Formula  Method  Energy per unit interface area [J m-2]
Si(001) contacted by HfN, with Ge segregated at the interface  ML-r2SCAN  1.32
Ti3SiC2 on Cd2SeTe(110)  ML-r2SCAN  -0.98
LaRh3 on CdS(10-10)  ML-r2SCAN  -0.77
AlGaN2(000-1) contacted by ErH2  ML-r2SCAN  0.60